ML estimates for possibly hypothetical materials (not calculations)

ML-r2SCAN gives the BaTh2H6(01-11) surface [P-3m1] a work function Φ of 2.37 eV.
ML-HSE06 gives the PbAg2SiSe4(001) surface [I-42m] (from the bulk band edges) an E_vac − E_VBM of 5.24 eV.
ML-r2SCAN with HSE06 band edges gives Lu5Si3 on Si(001), with segregated Sc (remark: this method failed a lab check) a Schottky barrier Φn of 0.18 eV.
ML-r2SCAN+rVV10 gives the (110) facet of strontium molybdate(VI) [P21/c] an E_vac − E_VBM of 7.45 eV.